Estimates, from a fitted model

For each compound: ML-estimated highest phonon frequency [cm-1]; ML-estimated thermal expansion coefficient [ppm/K]; ML-estimated shear modulus [GPa]; ML-estimated formation enthalpy [eV/atom]
BrCr 240 21 12.4 -0.68
BeNi2Si3N6 1013 6.0 120 -0.93
AgCPO 1948 20 10.2 -0.38
CrAgC2 1276 10 51 0.36
Ti3Se5 290 16 34.4 -1.29
Sc3GaO6 712 9 86 -3.53
Sc2Zn3Ga6Se15 319 10 22.4 -0.99
TmMoGe 267 10 64 -0.61
NaV2S4 416 18 23.2 -1.12
Be2GeS4 595 8 38.1 -0.89
C2 Cd3Te2IBr 190 20 9.7 -0.65
NiS1.9Se0.1 460 12 55 -0.42
PdTe2Br 202 18 15.9 -0.35
RbIn3CdAs4 236 16 19.2 -0.33
SnTiS3 376 14 20.4 -1.08
Cs2LiRu(CN)6 2146 23 11.0 -0.23
ZnO0.47Cl0.53 572 13 19.6 -1.42
SrGaGeH 1143 16 39.4 -0.48
Ge0.06Ga0.94P 383 5.4 53 -0.48
Tl2WCl6 348 26 9.2 -1.13
CaCu3Hf4O12 758 7.9 100 -2.89
Mg2As1.12P0.88O7 1195 6.8 58 -2.50
CaRu(GeO3)3 909 6.4 44.7 -2.03
SiSnS4 539 11 13.0 -0.64